Predictions of a model fitted to DFT:

[ML-r2SCAN with HSE06 band edges] titanium carbide/aluminum antimonide (001) (remark: this method failed a lab check): electron barrier = 0.78 eV
[ML-DFT-HSE06] GaNbO4 (C2/m), F on O's site (remark: further charges may be stable): transition level above valence band (+1/0) = 4.07 eV
[ML-DFT-r2SCAN] tetragonal Lu4 O12 Zr3 (P4/nbm, tetragonal): bulk modulus = 175 GPa
[ML-r2SCAN with HSE06 band edges] Sc6Si2CO15 (Pnnm), Te on O's site, in the growth that favours it most (remark: further charges may be stable): formation energy with Fermi level in mid gap = 3.61 eV
[ML-r2SCAN+U] triclinic Na2 O5 Si2 (P-1, triclinic): shear modulus = 31.7 GPa
[ML-DFT-r2SCAN] Ba3Pd2Zn3 (Cmcm): shear modulus = 10.7 GPa
[ML-DFT-r2SCAN] monoclinic Mg1 O3 Si1 (C2/c, monoclinic): mean lattice thermal conductivity with one isotope of each element at 300 K by the Boltzmann equation in r2SCAN = 10.6 W/(m K)
[ML-r2SCAN+rVV10 with HSE06 band edges] CuZn(110) on ZrO2(001) (tetragonal zirconia structure): electron barrier = 1.11 eV
[ML-DFT-r2SCAN] monoclinic Cs2 I1 O6 Rb3(11-1) slab (C2/m, monoclinic): surface energy = 0.32 J/m2
[ML-DFT-r2SCAN] tetragonal Co1 Pt9 Zr2(113) slab (P4/mmm, tetragonal): surface energy = 2.09 J/m2
[ML-r2SCAN+U] monoclinic Ba1 Cu1 O6 Pt2 (C2, monoclinic): formation energy = -1.25 eV/atom
[ML-DFT-r2SCAN] crystalline AlTc on amorphous Al2O3 (remark: a learned potential made the glass; this method failed a lab check): effective work function = 4.31 eV
[ML-DFT-r2SCAN] Li2Ba2YB3N6 (Fmmm), (311) surface: surface energy = 1.01 J/m2
[ML-DD-RSH-CAM] C4H6CuN8 (P21/c), Cu vacancy (remark: further charges may be stable): transition level above valence band (+1/0) = 1.58 eV
[ML-DFT-r2SCAN] orthorhombic Ga2 Li1 Ta1 (Cmme, orthorhombic): shear modulus = 63 GPa
[ML-r2SCAN+rVV10] hexagonal Al1 Ni1 Sb2 Si1 (P6_3mc, hexagonal): mean linear thermal expansion at 300 K = 7.9 ppm/K